Approximate values from a learned model for possibly hypothetical materials (not calculations).

| compound | symmetry | case | theory | remark | result |
|---|---|---|---|---|---|
| Sc$_{3}$CuO$_{6}$ | #146 | - | ML-r²SCAN | - | electronic dielectric permittivity ε$_{el}$ (r2SCAN meta-GGA) 6.49 |
| amorphous As14Se48Te38 | - | - | ML-r2SCAN+D3 | a learned potential made the glass | predicted band gap excluding tail states 1.14 eV |
| Zr$_{4}$GeC$_{2}$Sb$_{2}$ | #187 | - | ML-r²SCAN | - | heat of formation -0.79 eV per atom |
| Bi$_{2}$AlY$_{5}$ | #55 | (121)-oriented surface | ML-r2SCAN+rVV10 | - | specific surface energy 1.06 J/m^2 |
| Ca$_{3}$SSe$_{2}$ | #9 | (010)-oriented surface | an ML model of the study of adsorption in HSE06+D4 (starting from r2SCAN+rVV10's structures) | - | HSE06+D4 adsorption energy of oxygen 1.17 eV |
| BiSnMnCdAsTe | #82 | - | ML-r2SCAN+rVV10 | - | bulk modulus K 40.9 GPa |
| Ga5N3Se2S | Pmm2 | - | ML-r²SCAN | - | total (electronic + ionic) dielectric constant 10.5 |
| Ta7Ni6B8 | P6/m | B migration by the interstitial mechanism, path: the easiest | ML-r2SCAN on a learned potential's paths | - | E$_{mig}$ 1.00 eV |
| Hg$_{2}$Zn$_{3}$Se$_{5}$ | #11 | - | ML-r2SCANh | - | total (electronic + ionic) dielectric constant 14.5 |
| In$_{2}$BaSe$_{4}$ | #62 | at T = 300 K | ML-r2SCAN+rVV10 | - | isotopically pure lattice thermal conductivity 1.34 W/m-K |
| AuPd$_{2}$Mo | #160 | - | ML-r²SCAN | - | predicted energy gap 0.00 eV |
| interface between Pt(001) and Hf-terminated HfB$_{2}$(0001) (aluminium diboride type) | - | - | ML-r2SCAN+rVV10 | this method failed a lab check | separation work 6.35 J/m^2 |
| GaAs/Mg$_{0.3125}$Hg$_{0.6875}$S interface on a (001) Si$_{0.1875}$Ge$_{0.8125}$ substrate | - | - | ML-HSE06 + spin-orbit coupling | this method failed a lab check | barrier height for electrons going from the first layer to the second layer -0.93 eV |
| SnCa$_{3}$F$_{2}$ | #70 | - | ML-r2SCAN+rVV10 | - | heat of formation -2.42 eV per atom |
| ScCu on GaAs(110) | - | - | ML-r2SCAN with HSE06 band edges | this method failed a lab check | n-type barrier height 0.38 eV |
| Ca$_{5}$MnAs$_{4}$ | #12 | - | ML-r2SCAN+rVV10 | - | elastic shear modulus 23.1 GPa |